Estimates from a network trained on simulations for known or invented materials (not simulated directly)

| Formula | Symmetry | System | Functional | Result |
|---|---|---|---|---|
| Co5BP | R3 | - | ML-DFT (r2SCAN) | imaginary relative permittivity (2nk) at 633 nm 23 |
| La2Al8VIr2 | I4/mmm | - | ML-DFT (r2SCAN) | calculated density 6.3 g/cc |
| Nb2O5(100) [C2/c]/BaSnO3(100) [Pm-3m] interface, fit 2 | - | - | ML-r2SCAN+rVV10 | closest atomic contact across the interface 2.0 Å |
| Zr2Pt2InAg | I-42d | - | ML-DFT (r2SCAN) | strongest IR peak position 187 cm^-1 |
| Sr3Cu4Ga2 | C2/m | - | ML-DFT (r2SCAN) | imaginary part of the interband dielectric function at 2 eV 12 |
| Ba2C3 | Cmce | - | ML-DFT (r2SCAN) | predicted band gap with SOC 0.4 eV |
| ordered MgSn0.5Ge0.5N2 | I-42m | for T = 300 K | ML-DFT (r2SCAN) | 100 × κC/(κP + κC) 0 |
| MgAl2TiO6 | P-3m1 | (10-12)-oriented surface | ML-DFT (r2SCAN) | mean in-plane tensile surface stress 1.1 N/m |
| Sc2Te4Ru7Au | P42/mnm | - | ML-DFT (r2SCAN) | max. atomic moment 0.35 μB |
| Zr2Sc3CuAl2 | P3m1 | - | ML-DFT (r2SCAN) | mean ε2 over 800–2500 nm (interband only, no Drude term) 36 |
| Ca4VIn3P3O16 | Pc | - | ML-r2SCAN+U shifted to the HSE06 gap | index of refraction along c at a wavelength of 589 nm 1.9 |
| Ac2PAt2Cl | Ibam | - | ML-r2SCAN + spin-orbit coupling | magnitude of the conduction-band spin splitting 0 meV |
| SnYCuSe2S | Cmcm | - | ML-r2SCAN+rVV10 | elastic constant C66 33 GPa |
| Tl3Cr3B13S24 | P-1 | - | ML-r2SCAN shifted to the HSE06 gap | ideal solar cell efficiency for a 0.5 μm thick absorber with direct absorption only 9 % |
| CrPt2V3(PO4)6 | P1 | - | ML-r2SCAN+U | ΔE to next VB (same spin) 0.08 eV |
| Pd2LiZn9 | P4/mmm | - | ML-DFT (r2SCAN) | reflectivity for light of wavelength 650 nm 74 % |
| Ca2PdGe2 | C2/m | - | ML-DFT (r2SCAN) | atomic volume 22 Å^3/atom |
| La2MgIr3Zr4 | P-4m2 | - | ML-DFT (r2SCAN) | ωp,max 3.3 eV |
| SrPt2PdSi | P4/nmm | - | ML-DFT (r2SCAN) | predicted band gap with SOC 0.0 eV |
| Ra2FeWO6 | I4/mmm | - | ML-r2SCAN+U | hole effective mass along c 10 mₑ |
| Sr2CaSc3O | P4/mmm | - | ML-DFT (r2SCAN) | lowest volume plasmon energy Ep 8 eV |
| InSb(110) [F-43m]/BaTiO3(11-20) [R3m] heterojunction | - | - | ML-r2SCAN+rVV10 with HSE06 band edges | ΔEc (InSb relative to BaTiO3) -0.4 eV |
| Mg2SiO4 | I-42d | - | ML-DFT (r2SCAN) | phonon cutoff frequency 1040 cm^-1 |
| Tc2ScPC | P4/mmm | - | ML-DFT (r2SCAN) | lowest principal unscreened plasma frequency 3.7 eV |